formula & space group & method & result \\
\hline
TiSn5Th10O32 & P2, No. 3 & ML-DFT-r2SCAN & high-frequency dielectric constant ε_∞ (r2SCAN) 4.5 \\
Au4AgBr5 & C2221, No. 20 & ML-HSEsol & electronic contribution to the dielectric constant 4.4 \\
CaNa2P4O12 & P4/nbm, No. 125 & ML-DFT-r2SCAN & electronic contribution to the dielectric constant 2.5 \\
LaYAg2F8 & P4/mmm & ML-DFT-r2SCAN & electronic contribution to the dielectric constant 2.6 \\
ordered W0.5Mo0.5O3 & Pmn21, No. 31 & ML-DFT-r2SCAN & high-frequency dielectric constant ε_∞ (r2SCAN) 5.3 \\
AlGaHgGeAs4 & I-4, No. 82 & ML-HSEsol & electronic contribution to the dielectric constant 12 \\
La2PtZn2O7 & Pmna, No. 53 & ML-DFT-r2SCAN & electronic contribution to the dielectric constant 5.4 \\
RuBiBa2O6 & Fm-3m, No. 225 & ML-DFT-HSE06 & electronic contribution to the dielectric constant 6.7 \\
MnZnF4 & I4/mcm, No. 140 & ML-DFT-HSE06 & electronic contribution to the dielectric constant 2.4 \\
PtSeS & C2/m, No. 12 & ML-DFT-HSE06 & electronic contribution to the dielectric constant 12 \\
YAgO2 & Pna21, No. 33 & ML-DFT-r2SCAN & electronic contribution to the dielectric constant 4.4 \\
YBe2Al4In3Te14 & Amm2 & ML-DFT-HSE06 & electronic contribution to the dielectric constant 7.4 \\
Ni2MnO4 & Fd-3m, No. 227 & ML-r2SCAN+U and HSE06 & electronic contribution to the dielectric constant 5.7 \\
Ga2SeS2 & Imm2, No. 44 & ML-HSEsol & electronic contribution to the dielectric constant 5.7 \\
LaAs3O9 & Cmcm, No. 63 & ML-PBEsol+U & electronic contribution to the dielectric constant 4.2 \\
CdTi3O7 & Cc & ML-DFT-HSE06 & electronic contribution to the dielectric constant 5.3 \\
ordered Si0.7Sn0.3O2 & Cmmm, No. 65 & ML-DFT-HSE06 & electronic contribution to the dielectric constant 3.3 \\
BaGe2F6 & C2/c, No. 15 & ML-DFT-HSE06 & electronic contribution to the dielectric constant 2.5 \\
Ni2InLa2CsI2O14 & P21/m, No. 11 & ML-DFT-HSE06 & electronic contribution to the dielectric constant 3.7 \\
InBiBa2Te5 & Cmc21, No. 36 & ML-r2SCAN and r2SCAN+rVV10 & electronic contribution to the dielectric constant 9 \\
NbTiAlO6 & I4, No. 79 & ML-DFT-r2SCAN & electronic contribution to the dielectric constant 4.6 \\
Mg2Sn3O8 & P-1 & ML-DFT-HSE06 & electronic contribution to the dielectric constant 3.4 \\
Na3BO3 & R-3c & ML-DFT-HSE06 & electronic contribution to the dielectric constant 2.3 \\
GdLu15O24 & C2 & ML-DFT-HSE06 & electronic contribution to the dielectric constant 3.6 \\